A fitted model's guesses for real and hypothetical materials (not first-principles results)

ML-r2SCAN with HSE06 band edges run on orthorhombic Li₂PdO₂ (space group Immm, no. 71), interstitial Pd (remark: further charges may be stable) finished: (+1/0) level relative to the valence band maximum = 1.81 eV
ML-HSE06 run on rhombohedral Sr₂CuO₂I (space group R-3m, no. 166), substitutional C impurity at the O site (remark: further charges may be stable) finished: (+1/0) level relative to the valence band maximum = 1.72 eV